Machine-learning estimates, not calculations

Within ML-predicted r2SCAN+rVV10, MgB4(100) covered by Sr(0001) (remark: this method failed a lab check: work of separation) is found to have an interfacial work of separation of 1.69 J m⁻².
Fm-3m LiF(100) on F-43m ScNiSb(100) was studied in ML-predicted r2SCAN+rVV10, where its interfacial work of separation equals 0.48 J m⁻².